Crystal  Space group  Functional  Root mean square (RMS) electron velocity on the Fermi surface [×10⁵ m/s]
Ca11MgZn24Ga10Ir2  Ibam  ML-DFT (r2SCAN)  4.6
CoGaRuO6  P-31c  ML-r2SCAN+U  1.5
tetragonal Zr4Sc6ClO2  I4mm  ML-DFT (r2SCAN)  2.1
hexagonal YFeAl9  P63/mmc  ML-DFT (r2SCAN)  4.7
orthorhombic Ba2Fe13Ge3Rh  Amm2  ML-r2SCAN+rVV10  2.7
Y2Hf5V5N7  P1  ML-DFT (r2SCAN)  2.6
Mg3Ni20As6  Fm-3m  ML-DFT (r2SCAN)  2.4
cubic ScFe4Au  F-43m  ML-DFT (r2SCAN)  3.0